Estimates from a network trained on simulations for known or invented materials (not first-principles results)

We ran ML-r²SCAN on the interface between crystalline Zr3WC4 and amorphous ZrO2 (remark: a learned potential made the glass; this method failed a lab check) and found that its effective work function is 3.96 eV.
We ran ML-r²SCAN on a neutral S vacancy in Hf4C2PS (space group P-6m2) (S-rich) and found that its defect formation enthalpy ΔHf is 4.19 eV.
We ran an ML model of the study of adsorption in HSE06+D4 (starting from r²SCAN's structures) on the Nb2Co2O7(001) surface (space group C2/m) and found that its HSE06-D4 adsorption energy of OH is 1.32 eV.
We ran ML-r²SCAN on TiNbCGa (space group P-6m2) and found that its estimated bandgap is 0.00 eV.
When V3KS8 (space group P2/c) is calculated with ML-HSE, the optical dielectric constant is 8.6.
When ZnCu2O4 (space group I41/amd) is calculated with ML-r²SCAN (remark: without LO-TO splitting), the ω_max(Γ) is 674 cm-1.
We ran ML-HSE on the point defect C_P in GaIn3P4 (space group P-43m) (remark: further charges may be stable) and found that its trap level Et − Ev (1−/0) is 0.06 eV.
We ran ML-r²SCAN on Y3InS6 (space group R3) and found that its static εr is 16.5.
We ran ML-r²SCAN with hybrid band edges on amorphous Ba0.8Zr0.2O1.2 on Ge (remark: a learned potential made the glass; this method failed a lab check) and found that its electron tunneling barrier is 2.01 eV.
When a neutral O vacancy in InV2O5 (space group Cmcm) (O-rich) is calculated with ML-r²SCAN, the defect formation enthalpy ΔHf is 3.82 eV.
We ran ML-HSE on NbLa2N4 (space group Pbam) and found that its estimated bandgap is 0.00 eV.
When Na2C3O3N3H (space group Cmcm) is calculated with ML-r²SCAN, the effective mass (holes) is 6.2 m_0.
We ran ML-r²SCAN+rVV10 on amorphous Lu90Co10 oxide (remark: a learned potential made the glass) and found that its Young's modulus is 119 GPa.
We ran an ML model of a learned potential on amorphous Ga22Sb8Si27Te43 and found that its ρ_mass is 4.69 g/cm3.
We ran ML-r²SCAN on Nb2CrO6 (space group Immm) and found that its shear modulus G is 96 GPa.
We ran ML-r²SCAN with HSE06's shift on amorphous Ga30Se17Te53 (remark: a learned potential made the glass; this method failed a lab check) and found that its estimated E_Tauc is 0.84 eV.
When the Al2GaTlS5(120) surface (space group Pna21) is calculated with ML-r²SCAN+rVV10, the IP is 5.96 eV.
When the point defect V_Cd^0 in BeCd3Se4 (space group P-43m) (Cd-rich conditions) is calculated with ML-r²SCAN+rVV10, the defect formation enthalpy ΔHf is 3.50 eV.
We ran ML-r²SCAN on Co7Zr3B2 (space group R-3m) and found that its bulk modulus is 194 GPa.
We ran ML-r²SCAN on the (210) surface of PdTe2 (space group Pnma) and found that its workfunction is 4.86 eV.
When CuZn(110) on Si-ended Mo5Si3(110) (W5Si3 structure) is calculated with ML-r²SCAN+rVV10 (remark: this method failed a lab check), the separation work is 2.68 J m-2.
When Na2Lu2Ag3Ru3O10 (space group P-1) is calculated with ML-r²SCAN, quasi-harmonic to first order, the mean linear thermal expansion coefficient at 300 K from r2SCAN is 7.7 ppm/°C.
We ran ML-r²SCAN on glassy Si₂₇.₅₄Ta₄.₂₆La₀.₉₈O₆₇.₂₁ (remark: a learned potential made the glass) and found that its estimated Eg (with band tails) is 4.36 eV.
We ran ML-r²SCAN on a dilute Si solute in Nb (space group Im-3m) and found that its heat of solution with respect to the pure elemental solute is -1.10 eV.
When AgK3Se2 (space group Ibam) is calculated with ML-r²SCAN, the r2SCAN-BTE orientationally averaged lattice thermal conductivity at 300 K in the isotopically pure limit is 0.86 W/(m K).
When CPS4 (space group P222) is calculated with ML-r²SCAN+rVV10, the estimated bandgap is 2.20 eV.
When ScLi2BO4 (space group F-43m) is calculated with ML-r²SCAN, the shear modulus G is 62 GPa.
When IrCo3La2Ge4 (space group P-4m2) is calculated with ML-r²SCAN, the estimated bandgap is 0.00 eV.
We ran ML-r²SCAN on YGeAl4 (space group Pmma) and found that its estimated bandgap is 0.00 eV.
When Sr2Fe2La (space group Pnma) is calculated with ML-r²SCAN+rVV10, the bulk modulus is 24.9 GPa.
We ran ML-HSE on Ba4OI6 (space group P63mc) and found that its optical dielectric constant is 3.77.
We ran ML-r²SCAN+rVV10 on In(101) on YVO4(110) (zircon structure) (remark: this method failed a lab check) and found that its separation work is 0.42 J m-2.